# A fitted model's guesses for known or invented materials (not first-principles results)

ML-DFT (r2SCAN) gives La4Ga12Ag3Au3 (space group Cmmm) an enthalpy of formation of -0.54 eV/atom.